# Estimates from a network trained on simulations for possibly hypothetical materials (not calculations)

Calculations on Mn3V2Cu4S12 (F-43m) with ML-DFT-HSE06 yield a predicted VBM–CBM gap of 0.00 eV.
Calculations on As$_{7}$Cl$_{8}$O$_{32}$Ta (C2) with ML-DFT-HSE06 yield a predicted VBM–CBM gap of 3.96 eV.
With ML-G0W0 with spin-orbit coupling, we obtain for NaSbTe$_{2}$ (Iba2) a predicted VBM–CBM gap of 0.60 eV.
Calculations on Au$_{2}$Co$_{8}$Te (Imm2) with ML-DFT-HSE06 yield a predicted VBM–CBM gap of 0.00 eV.
With ML-DD-r²SCANH with spin-orbit coupling, we obtain for As$_{3}$Cs$_{2}$Re (Cc) a predicted VBM–CBM gap of 1.18 eV.
Calculations on F$_{8}$IRb (P4/nmm) with ML-DFT-HSE06 yield a predicted VBM–CBM gap of 4.32 eV.
Calculations on Br$_{2}$Cl$_{3}$Cs$_{3}$Ge (C2/m) with ML-DD-r²SCANH with spin-orbit coupling yield a predicted VBM–CBM gap of 4.43 eV.
Calculations on HRb (Fm-3m) with an ML model of an optimally tuned hybrid with spin-orbit coupling yield a predicted VBM–CBM gap of 5.56 eV.